Approximate values from a learned model for real and hypothetical materials (not simulated directly).

| Crystal | Space group | System | Theory | Remark | Result |
|---|---|---|---|---|---|
| Zn3InGaO6 | R3m | Ru on In's site, in the growth that favours it most | ML-r²SCAN with HSE06 band edges | further charges may be stable | formation energy with Fermi level in mid gap 0.32 eV |
| Pd$_{11}$Ir | Cm, #8 | - | ML-DFT-r2SCAN | - | predicted band gap 0.00 eV |
| amorphous silicon magnesium boron oxynitride (Mg/(Si+Mg+B) = 0.1, B/(Si+Mg+B) = 0.06, N/(N+O) = 0.25) | - | - | ML-r²SCAN+rVV10 | a learned potential made the glass | formation energy -2.39 eV/atom |
| ZnIn$_{5}$Ga | C2/c, #15 | (100)-oriented surface | ML-DFT-r2SCAN | - | surface energy 0.41 J/m2 |
| MgSc$_{2}$Ti$_{4}$Nb$_{4}$Rh$_{11}$ | P$\bar{3}$m1, #164 | (0001)-oriented surface | ML-RPBE | - | adsorption energy of H by RPBE -0.27 eV |
| Ba$_{2}$BSbO$_{6}$ | Fm$\bar{3}$m, #225 | - | ML-DFT-HSE06 | - | electronic permittivity 3.81 |
| amorphous Au$_{0.39}$Ge$_{0.26}$Se$_{0.35}$ | - | - | ML-r²SCAN+rVV10 | a learned potential made the glass | Young's modulus 39.0 GPa |
| Si$_{3}$ZrO$_{8}$ | P1, #1 | O vacancy, in the growth that favours it most | ML-r²SCAN with HSE06 band edges | further charges may be stable | formation energy with Fermi level in mid gap 1.24 eV |
| stack of two TiTeS monolayers | - | - | ML-r²SCAN+rVV10 | this method failed a lab check | work of separation 0.319 J/m² |
| Ni(100)/single-layer Bi$_{2}$Te$_{3}$ contact | - | - | ML-r²SCAN+rVV10 | - | unrelaxed work of separation 2.80 J/m² |
| TcTi on amorphous Al2O3 | - | - | ML-DFT-r2SCAN | a learned potential made the glass; this method failed a lab check | effective work function 3.95 eV |
| RhO$_{2}$ deposited on InP(110) | - | - | ML-DFT-r2SCAN | - | interface energy -3.70 J/m² |